# Predictions of a model fitted to DFT for possibly hypothetical materials (not first-principles results)

amorphous Si₀.₇₇Ta₀.₁₅La₀.₀₈OxNy (N/(N+O) = 0.35) by ML-r2SCAN+rVV10 (remark: a learned potential made the glass) -> per-atom formation energy -2.31 eV atom⁻¹
Zn₀.₇₅Si₀.₂₅ glass by ML-r²SCAN (remark: a learned potential made the glass) -> per-atom formation energy 0.16 eV atom⁻¹
amorphous Ge₂₇Se₁₃Te₆₀ by ML-r2SCAN+rVV10 (remark: a learned potential made the glass) -> per-atom formation energy 0.02 eV atom⁻¹
amorphous Mg₀.₅₄Al₀.₂₅Ba₀.₂₁O₁.₁₂₅ by ML-r2SCAN+rVV10 (remark: a learned potential made the glass) -> per-atom formation energy -3.03 eV atom⁻¹
amorphous Si₀.₃₇Al₀.₃₄Mg₀.₂₉O₁.₅₄ by ML-r2SCAN+rVV10 (remark: a learned potential made the glass) -> per-atom formation energy -3.06 eV atom⁻¹
amorphous Co85C6B5P4 by ML-r²SCAN (remark: a learned potential made the glass) -> per-atom formation energy 0.12 eV atom⁻¹
amorphous As₁₇S₁₀Te₇₃ by ML-r2SCAN+rVV10 (remark: a learned potential made the glass) -> per-atom formation energy 0.11 eV atom⁻¹
amorphous Al81Ag16Zr3 oxide by ML-r2SCAN+rVV10 (remark: a learned potential made the glass) -> per-atom formation energy -2.96 eV atom⁻¹
B₉Co₅₃Fe₃₂Ti₆ glass by ML-r²SCAN (remark: a learned potential made the glass) -> per-atom formation energy 0.02 eV atom⁻¹
amorphous S₁₁Si₆₄Te₂₅ by ML-r2SCAN+rVV10 (remark: a learned potential made the glass) -> per-atom formation energy 0.02 eV atom⁻¹
amorphous Y₀.₅₈Zr₀.₂Lu₀.₁₈Te₀.₀₄O₁.₆₂ by ML-r2SCAN+rVV10 (remark: a learned potential made the glass) -> per-atom formation energy -3.71 eV atom⁻¹
amorphous W51Zn31Cu12In6 oxide by ML-r2SCAN+rVV10 (remark: a learned potential made the glass) -> per-atom formation energy -2.05 eV atom⁻¹
amorphous Ge₃₁Sb₁₇Se₂₁Te₃₁ by ML-r2SCAN+rVV10 (remark: a learned potential made the glass) -> per-atom formation energy -0.02 eV atom⁻¹
amorphous Al₀.₅₅Nb₀.₃₅Hf₀.₁O₁.₉ by ML-r2SCAN+rVV10 (remark: a learned potential made the glass) -> per-atom formation energy -3.12 eV atom⁻¹
Cu₁₄Sc₇₆Si₁₀ glass by ML-r²SCAN (remark: a learned potential made the glass) -> per-atom formation energy -0.17 eV atom⁻¹
B₇Cu₆Fe₈₇ glass by ML-r²SCAN (remark: a learned potential made the glass) -> per-atom formation energy 0.12 eV atom⁻¹
amorphous H₀.₆₂C₀.₃₈ (1.526 g/cm3) by ML-r2SCAN+rVV10 (remark: a learned potential made the glass) -> per-atom formation energy -0.18 eV atom⁻¹
amorphous Ag₂₁Se₇₀Te₉ by ML-r2SCAN+rVV10 (remark: a learned potential made the glass) -> per-atom formation energy 0.05 eV atom⁻¹
amorphous As₃₂Ge₆La₂₇Se₃₅ by ML-r2SCAN+rVV10 (remark: a learned potential made the glass) -> per-atom formation energy -1.04 eV atom⁻¹
amorphous Si₀.₆₃Ti₀.₃₇OxNy (N/(N+O) = 0.39) by ML-r2SCAN+rVV10 (remark: a learned potential made the glass) -> per-atom formation energy -2.28 eV atom⁻¹
amorphous Ga₃₃Hf₁₅Te₅₂ by ML-r2SCAN+rVV10 (remark: a learned potential made the glass) -> per-atom formation energy -0.43 eV atom⁻¹
amorphous Ta₀.₄₂Bi₀.₂₈Ge₀.₂₁Hf₀.₀₉O₂.₀₇ by ML-r2SCAN+rVV10 (remark: a learned potential made the glass) -> per-atom formation energy -2.45 eV atom⁻¹
amorphous In₀.₃₇Zn₀.₃₅Si₀.₂₈O₁.₄₆₅ by ML-r2SCAN+rVV10 (remark: a learned potential made the glass) -> per-atom formation energy -2.11 eV atom⁻¹
amorphous Zn58Zr33Ga9 oxide by ML-r2SCAN+rVV10 (remark: a learned potential made the glass) -> per-atom formation energy -2.45 eV atom⁻¹